Surrogate-model predictions

[ML-HSE06] CdTe, Cd vacancy defect adjacent to an Ag substitutional on Cd (remark: shallow levels aren't counted): (-/2-) defect level below the bottom of the conduction band = 0.59 eV
[estimated HSE06] GaN, Na interstitial defect adjacent to a N vacancy defect (remark: shallow levels aren't counted): (2+/+) defect level below the bottom of the conduction band = 0.8 eV
[estimated HSE06] HfO2 (No. 29), Hf vacancy defect adjacent to a P substitutional on Hf (remark: shallow levels aren't counted): (3-/5-) defect level below the bottom of the conduction band = 1.1 eV
[ML-predicted HSE06] α-Al2O3 (R-3c), As on O's site next to C on O's site (remark: shallow levels aren't counted): (5+/3+) defect level below the bottom of the conduction band = 6.83 eV
[ML-HSE06] Si, vanadium interstitial defect adjacent to a vanadium interstitial defect (remark: shallow levels aren't counted): (+/0) defect level below the bottom of the conduction band = 0.41 eV
[ML-estimated HSE06] beta-Ga2O3 (No. 12), O interstitial adjacent to a Ga interstitial (remark: shallow levels aren't counted): (3+/+) defect level below the bottom of the conduction band = 2.46 eV
[estimated HSE06] HfSiO4 (No. 141), Re substitutional on Hf adjacent to a La substitutional on Hf (remark: shallow levels aren't counted): (-/2-) defect level below the bottom of the conduction band = 1.66 eV
[ML-predicted HSE06] 2H-MoS2 (P63/mmc), B on Mo's site next to N on S's site (remark: shallow levels aren't counted): (-/2-) defect level below the bottom of the conduction band = 0.7 eV
[estimated HSE06] alpha-quartz SiO2 (P3221), Cd on Si's site next to Te on O's site (remark: shallow levels aren't counted): (-/2-) defect level below the bottom of the conduction band = 2.89 eV
[ML-predicted HSE06] Ge, substitutional P impurity adjacent to a substitutional Br impurity (remark: shallow levels aren't counted): (2+/+) defect level below the bottom of the conduction band = 0.41 eV
[estimated HSE06] AlN, C substitutional on N adjacent to an As substitutional on N (remark: shallow levels aren't counted): (2+/+) defect level below the bottom of the conduction band = 4.51 eV
[ML-predicted HSE06] bixbyite In2O3 (No. 206), W substitutional on In adjacent to a Ti substitutional on In (remark: shallow levels aren't counted): (4+/3+) defect level below the bottom of the conduction band = 0.23 eV
[ML-predicted HSE06] rutile TiO2 (P42/mnm), Ga on Ti's site next to interstitial Cu (remark: shallow levels aren't counted): (+/0) defect level below the bottom of the conduction band = 1.56 eV
[surrogate HSE06] 4H-SiC (No. 186), Sb substitutional on Si adjacent to a F substitutional on C (remark: shallow levels aren't counted): (+/0) defect level below the bottom of the conduction band = 0.74 eV